At the ML-DFT (PBEsol) level, B2O5Os (No. 87) shows an estimated VBM–CBM gap of 0.09 eV.
According to ML-HSE06 hybrid DFT, the (10-14) face of AlCo3Mg2Na4S18 (No. 166) (from the bulk band edges) has an ionization potential of 5.61 eV.
According to ML-r2SCAN meta-GGA, Ho2O8RaY2Zn (No. 2) has an average linear thermal expansivity at T = 300 K of 9.6 ×10⁻⁶ K⁻¹.
According to ML-r2SCAN meta-GGA, Sc solute in Rh at 750 K has a grain-boundary segregation free energy ΔG_seg of -0.44 eV.
According to ML-r2SCAN+rVV10, CsRu(CN)3 (R3m) has an effective hole mass of 1.90 m₀.
At the ML-r2SCAN with HSE06's shift level, amorphous Ni48Y45Ti7 oxide (remark: a learned potential made the glass; this method failed a lab check) shows an estimated Tauc bandgap E_g of 4.24 eV.
At the ML-r2SCAN meta-GGA level, a-SiO2/(Gd,V)O_x/a-HfO2 (Gd:V = 50:50 in the interlayer) (remark: a learned potential made the glass; this method failed a lab check; the HfO2 is largely crystalline) shows a threshold voltage shift of -0.259 V.
At the ML-r2SCAN meta-GGA level, the (10-10) face of C14Ca2Mn8Mo7Nb7Rh2 (No. 189) shows a vacuum work function of 3.79 eV.